{"formula": "rhombohedral MoAl9Zr9O3", "sg": "R-3m", "xc": "ML-r2SCAN", "B/G ratio": 1.56}
{"formula": "Sc2CoAu", "sg": "P4/mmm", "xc": "ML-r2SCAN", "Poisson's ratio σ": 0.293}
{"formula": "tetragonal Ni2NbY2", "sg": "P4/mbm", "xc": "ML-r2SCAN", "reflectance at a wavelength of 633 nm [%]": 58.2}
{"formula": "orthorhombic PdW2Nb6", "sg": "Immm", "xc": "ML-r2SCAN", "Q_LSP (−ε′/ε″) at 633 nm": 0.30}